Rough figures, taken from calculations and perturbed at random

tetragonal zirconium silicate (ZrSiO4) (space group No. 141), nitrogen–phosphorus defect pair (N_O–P_Si) / approximate HSE06 (remark: N_O–P_Si(+6) may not be converged; N_O(+5) can rearrange into a lower defect; N_O(+5) may not be converged; the host may rearrange around N_O(+5)) / binding energy (positive if they attract) (N_O(+5) + P_Si(+1) → N_O–P_Si(+6)) -2.35 eV
m-zirconium dioxide, lanthanum–magnesium defect pair (La_Zr–Mg_Zr) / approximate HSE06 / binding energy (positive if they attract) (Fermi level at the conduction band's bottom) -0.12 eV
zincblende gallium arsenide, silicon–silicon defect pair (Si_As–Si_Ga) / approximate HSE06 / binding energy (positive if they attract) (Si_As(-1) + Si_Ga(+1) → Si_As–Si_Ga(0)) 0.78 eV
wurtzite aluminum nitride (space group No. 186), beryllium–hafnium defect pair (Be_Al–Hf_Al) / approximate HSE06 / binding energy (positive if they attract) (Be_Al(-1) + Hf_Al(+1) → Be_Al–Hf_Al(0)) 0.91 eV
β-gallium(III) oxide, calcium–hafnium defect pair (Ca_Ga–Hf_Ga) / approximate HSE06 / binding energy (positive if they attract) (between neutral defects) 3.76 eV
zincblende indium phosphide (space group No. 216), carbon–phosphorus defect pair (C_P–P_In) / approximate HSE06 / binding energy (positive if they attract) (between neutral defects) 1.34 eV
monoclinic hafnia, sulfur–scandium defect pair (S_O–Sc_Hf) / approximate HSE06 (remark: a level of S_O–Sc_Hf may be missing) / binding energy (positive if they attract) (between neutral defects) 1.84 eV
diamond cubic Si (space group Fd-3m), Pt on Si's site next to Zn on Si's site / approximate HSE06 / binding energy (positive if they attract) (Pt_Si(0) + Zn_Si(-1) → Pt_Si–Zn_Si(-1)) 1.3 eV
rutile germania (space group No. 136), gallium–antimony defect pair (Ga_Ge–Sb_Ge) / approximate HSE06 / binding energy (positive if they attract) (Fermi level at the conduction band's bottom) 0.75 eV
zincblende Si0.5Ge0.5, oxygen–oxygen defect pair (O_i–O_i), ordered alloy phase / approximate HSE06 / binding energy (positive if they attract) (between neutral defects) 0.42 eV
cubic magnesium oxide (MgO) (space group No. 225), gallium–scandium defect pair (Ga_Mg–Sc_Mg) / approximate HSE06 / binding energy (positive if they attract) (between neutral defects) 1.59 eV
HfZrO4 (space group Pc), La on Hf's site next to W on Hf's site, an ordered alloy / approximate HSE06 / binding energy (positive if they attract) (La_Hf(-1) + W_Hf(+2) → La_Hf–W_Hf(+1)) 0.41 eV
wurtzite gallium nitride, lithium–silicon defect pair (Li_Ga–Si_Ga) / approximate HSE06 / binding energy (positive if they attract) (Fermi level at the valence band's top) 0.23 eV
wurtzite zinc oxide, vacancy–hydrogen defect pair (V_O–H_i) / approximate HSE06 (remark: the atom fills the vacancy) / binding energy (positive if they attract) (Fermi level at mid-gap) 0.27 eV
4H-SiC (space group P63mc), Sc on Si's site next to interstitial C / approximate HSE06 (remark: Sc_Si–C_i(+3) can rearrange into a lower defect; Sc_Si–C_i(+3) may not be converged) / binding energy (positive if they attract) (Sc_Si(0) + C_i(+2) + h⁺ → Sc_Si–C_i(+3)) 1.6 eV
hexagonal lanthana, germanium–zirconium defect pair (Ge_La–Zr_La) / approximate HSE06 / binding energy (positive if they attract) (Ge_La(+1) + Zr_La(+1) → Ge_La–Zr_La(+2)) -0.15 eV
zincblende zinc sulphide (space group No. 216), sulfur divacancy (V_S–V_S) / approximate HSE06 / binding energy (positive if they attract) (v_S(0) + v_S(0) → v_S–v_S(0)) 0.62 eV
quartz (silica) (space group No. 154), phosphorus–phosphorus defect pair (P_Si–P_Si) / approximate HSE06 (remark: the host may rearrange around P_Si–P_Si(-2)) / binding energy (positive if they attract) (Fermi level at the conduction band's bottom) 0.96 eV
gallium antimonide-I, gallium–silicon defect pair (Ga_Sb–Si_Sb) / approximate HSE06 (remark: Ga_Sb(-1) may not be converged) / binding energy (positive if they attract) (Ga_Sb(-1) + Si_Sb(-1) → Ga_Sb–Si_Sb(-2)) 0.02 eV
cubic carbon (C) (space group No. 227), oxygen–oxygen defect pair (O_C–O_C) / approximate HSE06 / binding energy (positive if they attract) (between neutral defects) 5.01 eV
cuprite (copper(I) oxide), chlorine–zinc defect pair (Cl_O–Zn_Cu) / approximate HSE06 (remark: the host may rearrange around Cl_O(-1)) / binding energy (positive if they attract) (Cl_O(-1) + Zn_Cu(+1) → Cl_O–Zn_Cu(0)) 1.26 eV
h-BN (space group P63/mmc), Al on B's site next to Al on B's site / approximate HSE06 (remark: Al_B–Al_B(0) has rearranged away from the named sites) / binding energy (positive if they attract) (Al_B(0) + Al_B(0) → Al_B–Al_B(0)) 0.31 eV
beta-silicon nitride, carbon–oxygen defect pair (C_Si–O_i) / approximate HSE06 (remark: some electrons of C_Si–O_i(-6) may be the host's own; C_Si–O_i(-6) may not be converged; C_Si–O_i can rearrange into a lower defect; C_Si(-4) can rearrange into a lower defect; some electrons of C_Si(-4) may be the host's own; C_Si(-4) may not be converged; the host may rearrange around O_i(-2)) / binding energy (positive if they attract) (C_Si(-4) + O_i(-2) → C_Si–O_i(-6)) -1.28 eV
α-Al2O3 (space group R-3c), F on O's site next to a vacancy of O / approximate HSE06 / binding energy (positive if they attract) (F_O(+1) + v_O(+2) → F_O–v_O(+3)) -0.49 eV